Neural-network predictions for possibly hypothetical materials (not first-principles results).

crystal	symmetry	method	result
V2O2(AsO4)	P2_12_12_1	ML-r²SCAN+U	shear modulus of elasticity 71 GPa
Th5PSe4	C2/m	ML-r2SCAN	formation energy -1.8 eV per atom